# ML estimates for known or invented materials (not first-principles results)

Ti4CuC3 [P63/mmc]; ML-r²SCAN; estimated band-gap energy 0.0 eV
MgZn2Te3 [Cc, No. 9], point defect N(Te); ML-r²SCAN+rVV10 with HSE06 band edges (remark: further charges may be stable); (0/−) acceptor level above the valence band 0.1 eV
Sr2ZnBiP [P21/m, No. 11], point defect Si(Bi); ML-r²SCAN+rVV10 with HSE06 band edges (remark: further charges may be stable); (0/−) acceptor level above the valence band 0.0 eV
non-crystalline Si0.92Al0.08O1.215N0.496; ML-r²SCAN with HSE06's shift (remark: a learned potential made the glass; this method failed a lab check); estimated E_Tauc 5.6 eV
amorphous SiAlZrOx (Si:Al:Zr = 83:10:7); ML-r²SCAN with HSE06's shift (remark: a learned potential made the glass; this method failed a lab check); estimated E_Tauc 6.1 eV
LiMnTiO4 [P4322]; ML-r²SCAN, with HSE06's ε∞; low-frequency dielectric constant 20
Pm-3m FeRh (100) on a Fm-3m SrCl2 (111) substrate, fit 2; ML-r²SCAN+rVV10 with HSE06 band edges (remark: this method failed a lab check); n-type barrier height 2.3 eV
Sc6Co5Al [Immm, No. 71]; ML-HSE06; estimated band-gap energy 0.0 eV